Surrogate-model predictions for known or invented materials

Calculations on glassy Si0.55La0.45O1.775 with ML-DFT-r2SCAN (remark: a learned potential made the glass) yield a formation energy of -3.32 eV/atom.